Approximate values: calculated results with some random noise added.

Checked the approximate r2SCAN+rVV10 with HSE06 band edges valence band offset (Na2Te relative to AlN) for Fm-3m Na2Te(110) on P63mc AlN(10-10) and got 1.04 eV.
Evaluating the valence band offset (Y2Si2O7 relative to ZnTe) for ZnTe(110) (F-43m) covered by Y2Si2O7(110) (C2/m) with approximate r2SCAN+rVV10 with HSE06 band edges gives about -3.1 eV.
Applied to NaH(100) (Fm-3m) covered by YOF(0001) (R-3m), approximate r2SCAN+rVV10 with HSE06 band edges gives the valence band offset (YOF relative to NaH) as -1.98 eV.
The valence band offset (ZnIn2Te4 relative to As2Te3) that approximate r2SCAN+rVV10 with HSE06 band edges assigns to As2Te3(201) (C2/m) covered by ZnIn2Te4(100) (I-4) is 0.1 eV.
The valence band offset (RuIn3 relative to ScAlN2) for ScAlN2(110) (Pmc21) [wurtzite (10-10)] covered by RuIn3(101) (P42/mnm), according to approximate r2SCAN+rVV10 with HSE06 band edges, is 2.06 eV.
For the valence band offset (RbF relative to PbTi3O7) for Fm-3m RbF(100) on P21/m PbTi3O7(001), the approximate r2SCAN+rVV10 with HSE06 band edges value is -2.65 eV.
Going by approximate r2SCAN+rVV10 with HSE06 band edges, the valence band offset (GdVO4 relative to Ba3P14) for Ba3P14(010) (P21/c) covered by GdVO4(110) (I41/amd) (remark: 4f levels left out) should be -2.60 eV.
For reference, the approximate r2SCAN+rVV10 with HSE06 band edges valence band offset (LaAlO3 relative to Bi4Si3O12) for Bi4Si3O12(110) (I-43d) covered by LaAlO3(110) (Pm-3m) is 0.6 eV.
What does approximate r2SCAN+rVV10 with HSE06 band edges give for the valence band offset (Ge2Sb2Te5 relative to Lu2Si2O7) of P-3m1 Ge2Sb2Te5(0001) on C2/m Lu2Si2O7(010)? about 2.1 eV.
When Pnma Sb2Se3(100) on P63mc ZnS(10-10) [4H polytype] is treated with approximate r2SCAN+rVV10 with HSE06 band edges, the valence band offset (Sb2Se3 relative to ZnS) is about 0.69 eV.
Within approximate r2SCAN+rVV10 with HSE06 band edges, the valence band offset (BN relative to InTaO4) for F-43m BN(110) on P2/c InTaO4(110) comes to 0.95 eV.
Within the approximate r2SCAN+rVV10 with HSE06 band edges approximation, the valence band offset (CaTe relative to AgLaOS) for Fm-3m CaTe(100) on P4/nmm AgLaOS(001) takes the value 0.26 eV.
